Compound, Space group, System, Theory, Remark, IP [eV]
NiMoO4, C2/m, "(110) surface, from the bulk band edges", ML-hybrid DFT (HSE06), -, 8.21
Th3As4 (10-11) surface, "R-3m, no. 166", from the bulk band edges, ML-hybrid DFT (HSE06), -, 4.59
WOCl4, I4, "(130) surface, from the bulk band edges", ML-DFT (r2SCAN), -, 8.09
CaCoTeO5 (100) surface, "C2/c, no. 15", from the bulk band edges, ML-hybrid DFT (HSE06), -, 6.40
Ag2HgSiTe3S (101) surface, "Cm, no. 8", from the bulk band edges, ML-r2SCAN+rVV10, -, 5.28
Dy6Si4O17, P2/c, "(001) surface, from the bulk band edges", ML-hybrid DFT (HSE06), 4f levels left out, 7.08
Cs2NaRh(CN)6 (001) surface, "P2_1/c, no. 14", from the bulk band edges, ML-hybrid DFT (HSE06), -, 8.13
MgTi4CdO10 (012) surface, "Pnma, no. 62", from the bulk band edges, ML-r2SCAN+U, -, 7.23
RaTcO3 (211) surface, "Pm-3m, no. 221", from the bulk band edges, ML-hybrid DFT (HSE06), -, 5.16
Ag2SnTeO2 (100) surface, "Cmc2_1, no. 36", from the bulk band edges, ML-hybrid DFT (HSE06), -, 5.63
Ga3AlP4, P-43m, "(100) surface, from the bulk band edges", ML-r2SCAN+rVV10, -, 5.24
Sn2(BF4)F3 (100) surface, "P2_1/c, no. 14", from the bulk band edges, ML-hybrid DFT (HSE06), -, 7.62